A machine-learned model estimated all of the following values to approximate the stated functional; they are not calculations or measurements. Some random noise has been added.

The table lists the ML-predicted r²SCAN segregation energy (minimum dopant energy over interface sites minus its energy within the semiconductor) for beryllium at a site normally held by Ge at the interface of V (bcc) on Ge(110) (remark: an idealized interface) as -1.00 eV.
If you need the segregation energy (minimum dopant energy over interface sites minus its energy within the semiconductor) for a single carbon interstitial at the junction of TaC and SiGe(001) (remark: an idealized interface), ML-predicted r²SCAN gives about -2.98 eV.
The ML-predicted HSE number for the binding energy (positive if they attract) (between neutral defects) of the C-Co pair (CO–CoN) in Si₂N₂O (disilicon dinitride oxide) (Cmc2₁, orthorhombic) is about 2.1 eV.
Property: pairwise binding energy; system: arsenic at a site normally held by Mo as a nearest neighbour of boron on the Te sublattice in 1L MoTe$_2$ (remark: all defects neutral); ML-predicted HSE value: about 1.3 eV.
Checked the ML-predicted HSE neutral complex binding energy for the first-neighbour pair formed by a single chromium adatom and arsenic occupying one Mo site in 1L MoSe$_2$ and got 3.7 eV.
